Ti₄Y₂O₁₁ (space group R3̄c), neutral Va_Ti defect, Ti-rich chemical potentials | ML-r2SCAN | ΔE_f 13.51 eV